# A fitted model's guesses for known or invented materials

[ML-r2SCAN with HSE06 band edges] NiScSb [F-43m], substitutional Cr impurity at the Sb site, in the growth that favours it most (remark: further charges may be stable): formation energy ΔEf with the Fermi level at the center of the bandgap = 1.7 eV
[ML-r2SCAN+rVV10] NiAl(110)/BeAl2O4(101) stack (remark: this method failed a lab check): interfacial work of separation = 1.3 J m-2
[ML-RPBE] NiPt2Au [R-3m], (0001) surface: Ead of O using RPBE = 2.8 eV
[ML-r2SCAN+rVV10] Ti3Nb2Ru2O12 [Cm]: predicted bandgap = 0.1 eV
[ML-r2SCAN with HSE06 band edges] YPd3 on AlGaN2(0001) (remark: this method failed a lab check): n-type barrier height = 1.9 eV
[ML-r2SCAN+rVV10] a-(SiO2)0.77(TeO2)0.16(MgO)0.07 (remark: a learned potential made the glass): ΔE_form = -2.7 eV atom⁻¹
[ML-DFT-r2SCAN] (310)-oriented Y4N3 surface [I-43d]: surface energy γ = 1.3 J m-2
[ML-DFT-r2SCAN] Pb8Pt4Rb4K2O21 [P3m1], temperature: 300: mean κ_lat at 300 K with no phonon–isotope scattering (r2SCAN phonon BTE) = 1.4 W/(m·K)
[ML-DFT-HSE06] SnLi2SiO5 [P4/nmm]: high-frequency dielectric constant ε∞ = 3.0
[ML-DFT-PBEsol] (10-10)-oriented Th3O surface [P6/mmm]: WF = 3.2 eV
[ML-DFT-r2SCAN] S-doped Ru at 700 K: ΔG_seg (bulk → GB) = -1.6 eV
[ML-DFT-r2SCAN] AlRu2Pd3 [P4/mmm], (100) surface: surface energy γ = 2.1 J m-2
[ML-HSE06 + SOC] Al0.375Ga0.625As0.8125Sb0.1875/InxGa1−xAs (x = 0.5) heterostructure (substrate: InP(001)) (remark: this method failed a lab check): conduction-band offset (In0.5Ga0.5As minus Al0.375Ga0.625As0.8125Sb0.1875) = -0.6 eV
[ML-r2SCAN with HSE06 band edges] ErS on Si(001) (remark: this method failed a lab check; 4f levels left out): n-type barrier height = 0.5 eV
[ML-PBEsol + SOC] Ga2Pd6P [Imm2]: electron-phonon resistivity at 300 K = 32 μΩ·cm
[ML-DFT-r2SCAN] K-doped Au at 450 K: ΔG_seg (bulk → GB) = -1.0 eV